Machine-learning estimates, not calculations

Q: What does surrogate r2SCAN+rVV10 give for MnIr(112) (P4/mmm) on top of titanium carbide (100) (Fm3̄m)?
A: The interface separation energy is 3.03 J m-2.

Task: estimate the surrogate r2SCAN+rVV10 result for rhodium(111) on a TaN-terminated tungsten carbide-structured tantalum nitride (101̄1) substrate (remark: this method has passed no lab check, and failed one on pairs that react).
Answer: work of interfacial separation per unit area 4.06 J m-2

Q: What does surrogate r2SCAN+rVV10 give for molybdenum(100) (Im3̄m) on top of Hf₃Si₂(100) (P4/mbm)?
A: The interface separation energy is 4.82 J m-2.

Q: What does surrogate r2SCAN+rVV10 give for iron platinum (001) (P4/mmm) on top of nickel carbide (112̄3) (R3̄c)?
A: The interface separation energy is 4.56 J m-2.

Q: What does surrogate r2SCAN+rVV10 give for Cu₂ZnSiTe₄(110) (I4̄2m) on top of scandium(III) telluride (001) (Fddd)?
A: The interface separation energy is 0.68 J m-2.

Task: estimate the surrogate r2SCAN+rVV10 result for YGe(001) (Cmcm) on top of Cu₃Al(001) (Pmmn).
Answer: interface separation energy 2.11 J m-2

Q: What does surrogate r2SCAN+rVV10 give for VTc(110) (Pm3̄m) on top of titanium monoboride (210) (Pnma)?
A: The interface separation energy is 4.89 J m-2.

Q: What does surrogate r2SCAN+rVV10 give for Im-3m W(110) on F-43m AlAs(110) (remark: this method failed a lab check: work of separation)?
A: The interface separation energy is 2.85 J m-2.

Q: What does surrogate r2SCAN+rVV10 give for neodymium aluminate (011̄2) (R3̄c) on top of strontium titanate (110) (Pm3̄m)?
A: The interface separation energy is 1.74 J m-2.

Task: estimate the surrogate r2SCAN+rVV10 result for I-4 Ni3P(100) on P21/m Pt6Si5(001).
Answer: interface separation energy 3.22 J m-2

Q: What does surrogate r2SCAN+rVV10 give for lanthanum tantalate (001) (P2₁/c) on top of lithium bromide (110) (Fm3̄m)?
A: The interface separation energy is 0.87 J m-2.

Task: estimate the surrogate r2SCAN+rVV10 result for zirconium dodecaboride (111) (Fm3̄m) on top of MgBe₂N₂(0001) (P3̄m1) (remark: this method failed a lab check: work of separation).
Answer: interface separation energy 1.69 J m-2